ML estimates for known or invented materials (not calculations).

[ML-r2SCAN] Sr3Pd2Au in P4/mmm: ħω_p = 4.28 eV
[ML-r2SCAN] Ga5Sn2As5Pt12 in P-3m1: ħω_p = 4.08 eV
[ML-r2SCAN] YTiNi in Pnma: ħω_p = 2.22 eV
[ML-r²SCAN, from the Fermi surface] FeCo3Zn2 in Cmmm: average Drude plasma frequency = 4.85 eV
[ML-r2SCAN] Y3Mg5Sc3Sn in Pm: ħω_p = 2.07 eV
[ML-r2SCAN] Ca6RhAu5 in Cmmm: ħω_p = 5.32 eV
[ML-r2SCAN] Ni5Al3 in Pbam: ħω_p = 3.23 eV
[ML-r2SCAN] Mg8Cu8Ni3Rh in P6/mmm: ħω_p = 4.54 eV
[ML-r2SCAN] Cr3AsP2 in Cc: ħω_p = 1.76 eV
[ML-r2SCAN] Ca2Ag2BiSb in Pm: ħω_p = 0.63 eV
[ML-r2SCAN] SrTa2Ga in Cmcm: ħω_p = 3.27 eV
[ML-r2SCAN] Er2PdCu in P21/m: r2SCAN plasma frequency = 4.07 eV
[ML-r2SCAN] Sr3Y2Be5Ge20 in P21/m: ħω_p = 1.60 eV
[ML-r2SCAN] Ge8In2Si in Ibam: ħω_p = 1.73 eV
[ML-r2SCAN] ZrMn3Pt12 in P4/mmm: ħω_p = 4.39 eV
[ML-r2SCAN] Y3CoGa3Si2 in P-62m: ħω_p = 2.75 eV
[ML-r2SCAN] Y2Ni6GeB in R-3m: ħω_p = 3.00 eV
[ML-r2SCAN] Ni2Cu2Zn in C2/m: r2SCAN plasma frequency = 5.73 eV
[ML-r2SCAN] Ca2Ni4AlP3 in P-4m2: ħω_p = 4.32 eV
[ML-r²SCAN+rVV10] Ni3GaTe2 in R3m: ħω_p = 4.33 eV
[ML-r2SCAN] Rh2GaAs in P21: ħω_p = 2.14 eV
[ML-r2SCAN] Ba3Ti4Co24GeP13 in P-1: ħω_p = 1.29 eV
[ML-r2SCAN] MnRuAl12 in Amm2: ħω_p = 2.67 eV
[ML-r2SCAN] ordered Mg0.75Cd0.25Fe2 in R3m: ħω_p = 4.30 eV
[ML-r2SCAN] Sr4Fe3Cu3Si4Au2 in P4/nmm: ħω_p = 2.43 eV
[ML-r2SCAN] Y3Co2 in Cmmm: ħω_p = 1.75 eV
[ML-r2SCAN] VRh4Zn2Sn in P4/mmm: ħω_p = 2.62 eV
[ML-r2SCAN] CaRhAs in I41md: ħω_p = 3.27 eV
[ML-r2SCAN] CuTi5S10 in P1: ħω_p = 1.82 eV
[ML-r2SCAN] Sr3Ag5 in Cmcm: ħω_p = 3.43 eV
[ML-r2SCAN] Fe5Ag2 in P321: ħω_p = 5.58 eV
[ML-r2SCAN] Sr2AgBi2PdO9 in P4mm: ħω_p = 2.03 eV